Surrogate-model predictions

Crystal & Method & Remark & Work of separation [J/m²] \\
\hline
film of IrGe(001) [Pnma] on MgF$_2$(100) [P4$_2$/mnm] & ML-predicted r²SCAN+rVV10 & this method failed a lab check: work of separation & 0.39 \\
F-43m AlP(110) on Pa-3 MgSe2(110) & ML-predicted r²SCAN+rVV10 & - & 1.1 \\
CoAl(110) on IrSi(011) (MnP structure) & ML-predicted r²SCAN+rVV10 & this method has passed no lab check, and failed one on pairs that react & 3.43 \\
film of SrAl$_4$O$_7$(100) [C2/c] on La$_4$Ti$_3$O$_{12}$(01$\bar{1}$2) [R$\bar{3}$] & ML-predicted r²SCAN+rVV10 & - & 1.51 \\
F-43m AlSb(110) on Fd-3m La2Zr2O7(110) & ML-predicted r²SCAN+rVV10 & - & 0.85 \\
interface between La(001) and SrO-terminated SrTiO$_3$(001) (cubic perovskite structure) & ML-predicted r²SCAN+rVV10 & this method failed a lab check: a work of adhesion's change between two substrates & 1.07 \\
film of Zr$_2$InN(0001) [P6$_3$/mmc] on Ge(110) [Fd$\bar{3}$m] & ML-predicted r²SCAN+rVV10 & this method failed a lab check: work of separation & 3.47 \\
Fm-3m Pd(110) on Fm-3m NbN(100) & ML-predicted r²SCAN+rVV10 & - & 2.79 \\
CuAu(101) on In2O3(11−20) (corundum structure) & ML-predicted r²SCAN+rVV10 & this method failed a lab check: a work of adhesion's change between two substrates & 1.19 \\
film of CoPt(101) [P4/mmm] on Ca$_2$V$_2$O$_7$(001) [P$\bar{1}$] & ML-predicted r²SCAN+rVV10 & this method failed a lab check: work of separation & 0.93 \\
film of PdCoO$_2$(0001) [R$\bar{3}$m] on Nb$_3$Pt(110) [Pm$\bar{3}$n] & ML-predicted r²SCAN+rVV10 & - & 5.46 \\
film of YSi$_2$(001) [I4$_1$/amd] on MoN(10$\bar{1}$0) [P6$_3$mc] & ML-predicted r²SCAN+rVV10 & - & 2.88 \\